BaRhTeO$_{6}$ in No. 149 by ML-r2SCAN+SOC → valence-band spin splitting 40.06 meV
Sb$_{6}$H$_{6}$InN$_{5}$ in No. 4 by ML-r2SCAN+SOC → valence-band spin splitting 10.55 meV
K$_{2}$Sr$_{6}$HIBr$_{14}$ in No. 146 by ML-r2SCAN+SOC → valence-band spin splitting 2.20 meV
In27Ga9PN35 in R3 by ML-r2SCAN+SOC → valence-band spin splitting 0.01 meV
ordered Cs$_{0.5}$Na$_{0.5}$Ge in No. 14 by ML-r2SCAN+SOC → valence-band spin splitting 0.00 meV
Cs$_{7}$O$_{2}$At$_{3}$ in No. 139 by ML-r2SCAN+SOC → valence-band spin splitting 0.00 meV
SrBe$_{3}$Zn$_{4}$F$_{16}$ in No. 62 by ML-r2SCAN+SOC → valence-band spin splitting 0.00 meV
POF in No. 14 by ML-r2SCAN+SOC → valence-band spin splitting 0.00 meV
Ra3PdAl10O20 in C2/m by ML-r2SCAN+SOC → valence-band spin splitting 0.00 meV
H$_{6}$C$_{11}$S$_{4}$N$_{10}$F$_{6}$ in No. 2 by ML-r2SCAN+SOC → valence-band spin splitting 0.00 meV
RbTiCdAs$_{2}$ in No. 66 by ML-r2SCAN+SOC → valence-band spin splitting 0.00 meV
Ca2Zr5N8 in P21 by ML-r2SCAN+SOC → valence-band spin splitting 0.01 meV